# Machine-learning estimates for known or invented materials

ML-DFT (r2SCAN) run on AgGa₃Sn (P2₁/m) finished: predicted band gap = 0.00 eV
ML-r2SCAN+rVV10 with HSE06 band edges run on Pnma Ca₂Ge (001)/Fd-3m Si (111) interface finished: valence offset (film less substrate) = 0.49 eV
ML-DFT (r2SCAN) run on Y3Mg2V2FeO13 (Cm), at 300 K finished: isotopically pure lattice thermal conductivity = 3.7 W/(m K)
ML-r2SCAN+rVV10 run on CaBeZnCdBi8 (P-3) finished: shear modulus = 11.3 GPa
ML-DFT (r2SCAN) run on Ca₂Ag₂ZrO₆ (C2/m) finished: formation energy = -2.21 eV per atom
ML-HSE06+D3 run on ZnLaTe₂ (Cm) finished: predicted band gap = 0.47 eV
ML-DFT (PBEsol) run on ScCu₄Ni₂Pt₁₁(0 0 1) surface (P2₁) finished: work function = 5.44 eV
an ML model of a learned potential run on amorphous gallium-silicon-antimony-selenium (16 at.% Ga, 22 at.% Si, 5 at.% Sb and 57 at.% Se) finished: density = 3.90 g/cm³
ML-HSE06 + spin-orbit coupling run on ZnO/Al0.6875Ga0.3125N on GaN(0001) (remark: this method failed a lab check) finished: electron barrier from the first layer into the second = 1.22 eV
ML-optB88-vdW run on SnGePbI₆ (P-1) finished: predicted band gap = 1.69 eV
ML-DFT (r2SCAN) run on Ra3ReO5Au2 (Cmcm) finished: hole mass = 2.73 m_e
ML-DFT (r2SCAN) run on Rb₂Sr₆VCdO₁₀ (Pbcn) finished: electronic permittivity = 3.76
ML-DFT (r2SCAN) run on Y₂FeIr₄Ge₃ (P-4m2), point defect V(Fe)⁰, Fe-rich regime finished: formation energy = 0.93 eV
ML-DFT (r2SCAN) run on PdSi on c-BN(110) finished: interface energy = 3.60 J/m²
ML-DD-RSH-CAM run on Ba₇Bi₄O (P-1), point defect Cuᵢ (remark: further charges may be stable) finished: transition level above valence band (+1/0) = 1.31 eV
ML-DFT (r2SCAN) run on amorphous arsenic-selenium (56 at.% As and 44 at.% Se) (remark: a learned potential made the glass) finished: static dielectric constant = 12.0
ML-DFT (r2SCAN) run on Ru3Re on amorphous HfO2 (remark: a learned potential made the glass; this method failed a lab check) finished: effective work function = 4.30 eV
ML-r2SCAN+rVV10 run on K₂Cu₃Se₃(0 0 1) surface (P4/nmm) finished: work function = 1.79 eV
ML-DFT (r2SCAN) run on InGa13RhAu6 (P2/m) finished: predicted band gap = 0.00 eV
ML-r2SCAN+rVV10 with HSE06 band edges run on P4/nmm BiOF(001) on R-3m Bi2Te2Se(0001) finished: valence offset (film less substrate) = -2.19 eV
ML-r2SCAN+rVV10 run on 1L HfS₂ on a Mg (10-10) electrode finished: unrelaxed work of separation = 0.83 J/m²
ML-r2SCAN+rVV10 run on amorphous Al63La37 oxynitride with 6% N (remark: a learned potential made the glass) finished: density = 4.56 g/cm³
ML-r2SCAN+rVV10 run on amorphous tantalum-tin-sulfur (45 at.% Ta, 4 at.% Sn and 51 at.% S) (remark: a learned potential made the glass) finished: density = 9.52 g/cm³
ML-r2SCAN+rVV10 with HSE06 band edges run on film of Fm-3m LaSe (100) on P2₁/m V₂O₅ (001) (remark: this method failed a lab check) finished: electron barrier = 0.23 eV
ML-r2SCAN+rVV10 with HSE06 band edges run on monolayer MoSi2N4 on NbC(100) (remark: this method failed a lab check) finished: electron barrier = 0.05 eV
ML-DFT (r2SCAN) run on SrMgIn2O5 (Pbam) finished: hole mass = 2.59 m_e
ML-r2SCAN+rVV10 run on BaGa2As2 (P2/m), (113) surface finished: surface energy = 0.66 J/m²
ML-r2SCAN+rVV10 run on CsScS₂ (I-42d), Sc and Cs on each other's sites, charge: 0 finished: energy to exchange two nearby atoms = 3.71 eV
ML-r2SCAN+rVV10 run on amorphous germanium-arsenic-selenium (42 at.% Ge, 15 at.% As and 43 at.% Se) (remark: a learned potential made the glass) finished: density = 4.72 g/cm³
ML-DFT (r2SCAN) run on Ra₂Gd₂UO₈ (C2/c) finished: shear modulus = 45.9 GPa
ML-DFT (r2SCAN) run on Nb₆Cd₅N(1 0 -1) surface (C2/m) finished: surface energy = 1.37 J/m²
ML-hybrid DFT (HSE06) run on ordered Mg₀.₂Zn₀.₈O (P3m1), point defect Hᵢ (remark: further charges may be stable) finished: transition level above valence band (+1/0) = 2.69 eV